Estimates, from a fitted model

For each compound: ML-estimated refractive index n; ML-estimated coefficient of thermal conductivity [W/m·K]; ML-estimated fundamental gap [electron-volts]; ML-estimated bulk modulus [GPa]
Ge₃(YO₃)₄ | 1.82 5.1 5.47 125
CsK₃FeCl₆ (R-3c, #167) | 1.59 0.78 3.18 19.2
Cr₂Mg₀.₇Ni₀.₃O₄ | 2.13 7.3 2.80 193
HfAlTe₃PO₁₂ | 1.95 1.45 4.57 51
Eu₄Zr₃O₉F₆ | 1.88 3.87 3.91 126
CuHgF4 | 1.67 1.41 3.72 72
NiZn₂F₆ (P4₂/mnm, #136) | 1.51 4.70 6.63 109
NaMnV₀.₀₂Ge₁.₉₈O₆ | 1.91 3.83 2.22 95
Li₃MgC₂BrO₆ | 1.57 1.78 6.26 46.7
SrSO₅Rb₂ | 1.58 0.99 6.14 40.4
Cs6Se2ClO8F | 1.58 0.58 5.24 22.2
NH₄ZnBr₃ | 1.72 0.99 4.93 12.6
NaSiNO | 1.71 7.2 5.61 100
Ni3Al2(OH)12 | 1.69 3.18 3.97 73
Y₀.₄Sc₁.₆SO₂ (P-3m1, #164) | 2.32 6.8 3.91 134
LaSiBiO₅ | 2.07 1.91 3.86 102
Tb₀.₇₅Eu₀.₂₅ScO₃ | 2.03 2.96 3.53 174
K₂NiC₂O₆ | 1.62 2.36 4.04 48.3
Li₂BeCl₄ | 1.60 1.64 8.24 22.1
Mn₂TeH₂SO₉ | 1.69 1.85 3.63 59
Cd₀.₅₉Pb₀.₄₁F₂ | 1.65 1.32 5.98 76
KFeGe₃O₈ | 1.74 3.41 3.07 61
Sr3CaCr2W2O12 (P1) | 2.29 2.67 1.02 156
Li₀.₅Na₁.₅SO₄ | 1.48 1.70 7.60 42.7
CsHgBr₃(Li₂O)₂ | 1.76 0.77 3.54 23.8
Zr₂Ag₆S₇ | 2.91 0.493 1.69 57
Sr₃Fe₂WO₉ | 2.31 3.40 2.09 159
SrFe₁.₈₂Sb₁.₈As₀.₂ | 4.07 1.82 0.06 58
BaHo₃GaS₇ | 2.46 1.01 2.76 69